Estimates, from a fitted model

# ML-estimated a lattice parameter [Å]; ML-estimated volume per atom [Å³/atom]; ML-estimated thermal conductivity [W/(cm K)]; ML-estimated Debye temperature Θ_D [K]
GdCa2 (Fd-3m, cubic): 9.18, 40.0, 0.099, 191
KZnCuAs2 (P-3m1, trigonal): 4.167, 21.9, 0.083, 236
Rb2PtO2 (P-3m1): 4.552, 19.04, 0.0220, 242
Lu0.51Tb0.49VO4 (I41/amd): 7.16, 13.26, 0.069, 408
Zr2Al0.16Pb0.84C (P63/mmc, hexagonal): 3.431, 17.98, 0.205, 367
Ca2Fe12Si7 (P-6, hexagonal): 7.37, 13.23, 0.056, 475
Mg0.54Al0.46B2 (P6/mmm, hexagonal): 3.015, 9.06, 1.33, 980
Ti0.17Ta0.7663Hf0.0237V0.04C (Fm-3m, cubic): 4.993, 10.92, 0.257, 619
Cs3C12H12F (R-3m, rhombohedral): 11.60, 13.17, 0.0140, 217
LaCu1.9Ga10.1 (I4/mmm, tetragonal): 7.28, 17.75, 0.259, 306
Cu2CdGe0.24Sn0.76Se4 (I-42m, tetragonal): 5.823, 23.9, 0.0222, 225
Co1.34Mn0.66 (Im-3m, cubic): 3.397, 12.03, 0.56, 434
Ba8Cu6.08GaGe38.92 (Pm-3n, cubic): 11.09, 22.6, 0.077, 258
Gd2Pb2S7 (Fd-3m, cubic): 9.12, 23.6, 0.0078, 230
Nd2Pd1.83Ge1.17 (P4/mbm, tetragonal): 7.38, 21.8, 0.084, 228
GdNi2.9Fe0.1 (R-3m): 5.284, 14.76, 0.150, 301
EuLa2Se4 (I-43d, cubic): 10.13, 26.9, 0.0102, 225
SrGdMnCuO5 (P4mm, tetragonal): 3.897, 12.20, 0.0361, 409
CeFeBO5 (P31, trigonal): 7.10, 11.35, 0.053, 472
Rb2H2PtC4SN4 (P61, hexagonal): 9.50, 18.18, 0.0115, 183
Ba0.85Mg0.15Se3 (P-421m): 8.12, 28.0, 0.0082, 203
Ba0.92Ni4Sb5.05Sn6.95 (Im-3, cubic): 9.06, 22.9, 0.171, 264
HfSiRh (P-62m, hexagonal): 6.55, 15.54, 0.092, 330
La4InAsS9 (P41212, tetragonal): 10.72, 24.4, 0.0081, 271
Ba3SbFe3Ge2O14 (P321, trigonal): 8.30, 14.70, 0.0193, 364
langasite-type Ca3Ga2Ge4O14: 9.45, 11.99, 0.0283, 470
IrO2Pr2 (I4/mmm, tetragonal): 4.683, 17.66, 0.071, 280
HoAl2BRu2 (P4/mmm, tetragonal): 4.242, 15.20, 0.210, 399
Tl2Ti2Ge9 (R3): 6.92, 19.25, 0.116, 270
Tl2Fe6As6 (P63/m, hexagonal): 7.89, 17.54, 0.0254, 228
Sb2W2Se7 (Fd-3m, cubic): 8.30, 24.6, 0.0127, 181
Cu2SrReO6 (Fm-3m, cubic): 7.51, 12.93, 0.0156, 310